Machine-learning estimates, not calculations

We ran ML-predicted r²SCAN+rVV10 on Mo₅Ge₃(101) [I4/mcm] with a Nb₅Ge₃(110) [I4/mcm] overlayer and found that its interfacial work of separation is 4.02 J/m^2. We ran ML-predicted r²SCAN+rVV10 on Sn₂S₃(101) [Pnma] with an YAlO₃(001) [Pnma] overlayer and found that its interfacial work of separation is 0.46 J/m^2.